Properties predicted by machine learning

ML-r²SCAN+rVV10 gives W(110) on CaCO3(10−14) (calcite structure) (remark: this method failed a lab check) a work of separation of 0.85 J/m². ML-r²SCAN gives CsHfPSe4 (P2_12_12_1) an estimated band gap of 1.79 eV. ML-r²SCAN predicts that LiZnSi (Pm) has a plasma frequency of 3.85 eV. ML-r²SCAN+rVV10 gives Y2BiS3 (P-3m1) a bulk modulus of 44.5 GPa. ML-r²SCAN+rVV10 with HSE06 band edges gives a Cl vacancy (V_{Cl}) in LaOCl (P4/nmm) (remark: further charges may be stable) a transition level above valence band (+1/0) of 4.67 eV. ML-r²SCAN+U+rVV10 predicts that Al3NbO6 (P21/c) has a bulk modulus of 219 GPa. ML-r²SCAN predicts that Th2IrAgGa (P2_1/m) has a formation energy of -0.62 eV per atom. ML-r²SCAN+U predicts that Mg2Ga2S5 (Pbcm) (remark: without LO-TO splitting) has a highest zone-center phonon of 445 cm⁻¹. ML-r²SCAN gives the (1 1 -1) facet of La2Zn2Ga (C2/m) a work function of 2.78 eV. ML-r²SCAN+rVV10 predicts that the (1 1 0) facet of BaYSn2Te (P4/nmm) has a work function of 3.56 eV. ML-r²SCAN predicts that YMg2In (F-43m) (remark: without LO-TO splitting) has a highest zone-center phonon of 229 cm⁻¹. ML-HSE06 + spin-orbit coupling gives GaAs/Si0.4375Ge0.5625 on GaAs(001) (remark: this method failed a lab check) a hole barrier from the first layer into the second of -0.24 eV. ML-r²SCAN with HSE06 band edges gives Ti2Pd on top of Cd2SeTe (001) (remark: this method failed a lab check) an electron barrier of -0.10 eV. ML-r²SCAN predicts that Pd4AuIn (C2/m) has a bulk modulus of 162 GPa. ML-r²SCAN+rVV10 gives Cs2Er2HfS6 (C2/m) (remark: 4f levels left out) an estimated band gap of 2.34 eV. ML-r²SCAN+rVV10 with HSE06 band edges predicts that a CuAu (101)/spinel-type MgGa2O4 (001) stack has an electron barrier of 1.86 eV.